Surrogate-model predictions for known or invented materials (not simulated directly)

Calculations on CeAl2S4 [Imma] with ML-DFT-r2SCAN yield an isochoric specific heat at 298 K of 0.48 J/(g K). With ML-r2SCAN+rVV10, we obtain for SbGeTe3 [P-31m] a vibrational free energy (100 K) of 11 meV/atom. Calculations on GeS2 [P63mc] with ML-r2SCAN and r2SCAN+rVV10 yield an ionic permittivity of 8. Calculations on a TiSi2(001) (Fddd)/cubic ScAs(100) junction with ML-r2SCAN+rVV10 yield a shortest distance across of 2.5 Å.